Estimates for ideal, clean interfaces

tetragonal Gd₂BiO₂(001)/rhombohedral CaSnO₃(0001)
functional: ML-predicted r2SCAN+rVV10
remark: this method failed a lab check: work of separation
ideal work of separation (W_sep): 1.89 J/m^2

N-terminated ε-TaN-type TaN(112̄1) covered by La(001)
functional: ML-predicted r2SCAN+rVV10
remark: this method has passed no lab check, and failed one on pairs that react
separation work: 3.14 J/m^2

Fm-3m CaTe(100) on Cmcm CsCuO(100)
functional: ML-predicted r2SCAN+rVV10
ideal work of separation (W_sep): 0.58 J/m^2

cubic MgAg(100)/cubic ZrB₁₂(100)
functional: ML-predicted r2SCAN+rVV10
ideal work of separation (W_sep): 2.54 J/m^2

orthorhombic CaTi₂O₄(001)/rhombohedral PtCoO₂(112̄0)
functional: ML-predicted r2SCAN+rVV10
ideal work of separation (W_sep): 3.14 J/m^2

cubic AuZn(111)/hexagonal MoSe₂(0001)
functional: ML-predicted r2SCAN+rVV10
remark: this method failed a lab check: work of separation
ideal work of separation (W_sep): 0.65 J/m^2

cubic ScPd₃(110)/cubic VN(100)
functional: ML-predicted r2SCAN+rVV10
ideal work of separation (W_sep): 2.35 J/m^2

tetragonal Pa(101)/cubic DyH₂(111)
functional: ML-predicted r2SCAN+rVV10
ideal work of separation (W_sep): 2.28 J/m^2